{"compound": "orthorhombic Ta4CdNiO12", "space_group": "Cmmm, No. 65", "method": "ML-HSE", "predicted band gap [eV]": 3.91}